Learned estimates of DFT results for real and hypothetical materials

* SrLa$_{2}$Mg (Immm, orthorhombic): ML-DFT-r2SCAN enthalpy of formation 0.02 eV/atom
* Mg$_{16}$ZrPd$_{7}$O$_{32}$(001) slab (C2, monoclinic): ML-DFT-r2SCAN surface formation energy 1.47 J/m²
* Pd3La2S2 (I213): ML-DFT-r2SCAN electron-phonon resistivity at 300 K 99 uOhm cm
* In$_{0.25}$Al$_{0.1875}$Ga$_{0.5625}$As/Al$_{x}$Ga$_{1-x}$As (x = 0.125) heterostructure, pseudomorphic on AlAs$_{0.75}$Sb$_{0.25}$(001): ML-HSE06 with spin–orbit coupling (remark: this method failed a lab check) valence band offset E$_{v}$(In$_{0.25}$Al$_{0.1875}$Ga$_{0.5625}$As) − E$_{v}$(Al$_{0.125}$Ga$_{0.875}$As) -0.11 eV
* GaReSi24AgMo11 (P1): ML-DFT-r2SCAN estimated band gap E$_{g}$ 0.00 eV
* β-Al0.25In0.25Ga1.5O3/β-Al1.25In0.5Ga0.25O3 on β-Al1.25Ga0.75O3(010): an ML model of a dielectric-dependent hybrid with spin–orbit coupling (remark: this method failed a lab check) valence band offset E$_{v}$(β-Al$_{0.25}$In$_{0.25}$Ga$_{1.5}$O$_{3}$) − E$_{v}$(β-Al$_{1.25}$In$_{0.5}$Ga$_{0.25}$O$_{3}$) 0.15 eV
* Cu$_{2}$NiMnO$_{4}$ (P1, triclinic): ML-r2SCAN+U (remark: without LO-TO splitting) ω$_{max}$(Γ) 620 cm-1
* EuAl2Y2O7 (R32): ML-DFT-HSE06 estimated band gap E$_{g}$ 1.98 eV
* C$_{12}$H$_{16}$N$_{2}$O$_{4}$S (C2, monoclinic): ML-DFT-r2SCAN optical dielectric constant 2.64
* β-(Al$_{x}$Ga$_{1-x}$)$_{2}$O$_{3}$ (x = 0.375)/β-(Al$_{x}$In$_{1-x}$)$_{2}$O$_{3}$ (x = 0.75) heterostructure, pseudomorphic on β-Al$_{1.25}$Ga$_{0.75}$O$_{3}$(001): an ML model of a dielectric-dependent hybrid with spin–orbit coupling (remark: this method failed a lab check) conduction band offset E$_{c}$(β-Al$_{1.5}$In$_{0.5}$O$_{3}$) − E$_{c}$(β-Al$_{0.75}$Ga$_{1.25}$O$_{3}$) 0.04 eV
* Zn$_{12}$InIr$_{4}$ (C2, monoclinic): ML-DFT-r2SCAN enthalpy of formation -0.19 eV/atom
* amorphous Hf59Al23Te18 oxide: ML-DFT-r2SCAN (remark: a learned potential made the glass) DC dielectric constant 16.2
* Sc$_{2}$Co$_{3}$Mg$_{8}$Al$_{6}$(01-12) slab (R-3m, rhombohedral): ML-DFT-PBEsol surface formation energy 1.16 J/m²
* amorphous Ge$_{12}$Si$_{5}$S$_{83}$: ML-r2SCAN+D3 (remark: a learned potential made the glass) formation energy per atom -0.15 eV/atom
* Sc$_{2}$TiS$_{5}$ (C2/m, monoclinic), Bi on the S site: ML-r2SCAN with HSE06 band edges (remark: further charges may be stable) (−/0) acceptor level above the valence band 0.86 eV
* Fe$_{2}$PdS$_{4}$ (C2/c, monoclinic): ML-r2SCAN+rVV10 m$_{h}$* 1.65 m_e